At the ML-DFT-r2SCAN level, amorphous SiO2/HfO2 with a mixed-oxide dipole layer (50% Li, 50% Y, 3.6×10¹⁴ cations/cm²) (remark: a learned potential made the glass; this method failed a lab check; the HfO2 is largely crystalline) shows a threshold voltage shift ΔV_th of -0.668 V. According to ML-DFT-r2SCAN, ZnIr on amorphous ZrO2 (remark: a learned potential made the glass) has a rigid work of separation of 1.44 J/m2. According to ML-DFT-HSE06, Ti3RuO8 (titanium ruthenium oxide) [C222] has an estimated band gap of 1.79 eV. According to ML-r2SCAN+rVV10, ordered Hg0.5Cd0.5F2 [P4/mmm] has a modulus of rigidity (G) of 28.9 GPa. At the ML-r2SCAN+rVV10 with HSE06 band edges level, monolayer HfSe2 on Os(0001) (remark: this method failed a lab check) shows a Schottky barrier to the conduction band of 0.32 eV. At the ML-DFT-r2SCAN level, a film of ZrCr2 on ZnTe (001) shows an interfacial energy σ of 0.38 J/m2. According to ML-DFT-HSE06, the (101) face of Ga4Hf3Sn2O16 (gallium hafnium tin oxide) [C2/m] (from the bulk band edges) has an ionization potential (IP) of 8.51 eV. At the ML model of the study of adsorption in HSE06 (starting from r2SCAN's structures) level, the (111) surface of Co6InO8 [Fm-3m] shows a DFT-HSE06 adsorption energy of atomic nitrogen of 1.23 eV. According to ML-DFT-r2SCAN, the (10-1) face of Na2CrF8 (sodium chromium fluoride) [P-1] has an ionization potential (IP) of 8.87 eV. According to ML-HSE06 with spin–orbit coupling, AlP/AlSb0.375As0.625 (substrate: GaAs(001)) (remark: this method failed a lab check) has a valence-band edge of AlP above that of AlAs0.625Sb0.375 of -1.09 eV. According to ML-r2SCAN with HSE06 band edges, a silver-on-gallium antisite in AgGaS2 (silver gallium sulfide) [I-42d] (in the growth that favours it most) (remark: further charges may be stable) has a formation energy with the Fermi level at midgap of 0.95 eV. According to ML-r2SCAN with hybrid band edges, amorphous Ge0.7Si0.3O2 on GaN (remark: a learned potential made the glass; this method failed a lab check) has an electron injection barrier of 1.60 eV. At the ML-DFT-r2SCAN level, the Th-Rh-In compound ThRhIn [P-62m] shows a resistivity ρ at 300 K of 52 micro-ohm cm. According to ML-DFT-r2SCAN, a neutral oxygen-site vacancy in K1 Nb3 O11 U1 [R-3c] (O-rich) has a defect formation enthalpy ΔH_f of 3.87 eV. At the ML-r2SCAN+rVV10 level, a-Te-Si-O (cation ratio Te:Si = 85:15) (remark: a learned potential made the glass) shows a material density of 5.21 g/cm³. At the ML-r2SCAN+rVV10 level, Sc2TlCuSnP5S7 [P-1] shows a compression modulus of 28.7 GPa. At the ML-r2SCAN+rVV10 level, a Pt (111) coating on Nb2C (01−12) (remark: this method failed a lab check) shows an interfacial cleavage energy of 4.60 J/m2. At the ML-r2SCAN+rVV10 with HSE06 band edges level, monolayer ZrS2 on Rh(111) (remark: this method failed a lab check) shows a Schottky barrier to the conduction band of 0.64 eV. According to ML-DFT-r2SCAN, the (010) surface of Cu4ScCe3Ru4O24 [Immm] has an electron work function of 6.37 eV. According to ML-DFT-r2SCAN, the Cr-Fe-Pt compound CrFePt12 [Amm2] has an E_f of -0.14 eV/atom. At the ML-r2SCAN+rVV10 level, a-SiTiLiOx (Si:Ti:Li = 64:22:14) (remark: a learned potential made the glass) shows an energy of formation from the elements of -2.99 eV/atom. At the ML-HSE06 with spin–orbit coupling level, CdTe/In0.75Al0.25As0.125Sb0.875 (substrate: In0.75Ga0.25Sb(001)) (remark: this method failed a lab check) shows a valence-band edge of CdTe above that of In0.75Al0.25As0.125Sb0.875 of -0.56 eV. According to ML-HSE06 with spin–orbit coupling, Cd0.625Zn0.375Se/InP (substrate: InP(001)) (remark: this method failed a lab check) has a valence-band edge of Zn0.375Cd0.625Se above that of InP of -0.33 eV. At the ML-r2SCAN+rVV10 with HSE06 band edges level, silicon replacing antimony in trigonal Mg3Sb2 (remark: further charges may be stable) shows a (0/−1) thermodynamic transition level above the valence band edge of 0.00 eV. According to ML-r2SCAN with HSE06 band edges, ScPd2Ga on Ga2AsP(001) (remark: this method failed a lab check) has a Schottky barrier to the conduction band of 0.88 eV. At the ML-DFT-r2SCAN level, the Mg-Cu-Ga compound MgCu2Ga [P-6m2] shows a resistivity ρ at 300 K of 6.6 micro-ohm cm. At the ML-DFT-r2SCAN level, the (100) face of Pd-Ga compound PdGa3 [Cmcm] shows a surface energy γ of 0.82 J/m2. According to ML-RPBE, the (40-3) face of Ag-Au-Zn compound Ag2Au3Zn4 [C2/m] has a RPBE-calculated carbon adsorption energy ΔE_C* of 4.14 eV. At the ML-r2SCAN+rVV10 level, a-Si:H (65 at.% H, 1.951 g/cc) (remark: a learned potential made the glass) shows an energy of formation from the elements of 0.10 eV/atom. According to ML-DFT-HSE06, the (011) surface of MgZrN2 [Pnma] (from the bulk band edges) has an ionization potential (IP) of 4.34 eV. At the ML-r2SCAN+rVV10 with HSE06 band edges level, Ba3SiO5 (112) on a BPO4 (100) substrate shows a valence-band edge of Ba3SiO5 above that of BPO4 of 6.63 eV. At the ML-r2SCAN+rVV10 level, a-TiZrBaOx (Ti:Zr:Ba = 44:41:15) (remark: a learned potential made the glass) shows an energy of formation from the elements of -3.50 eV/atom.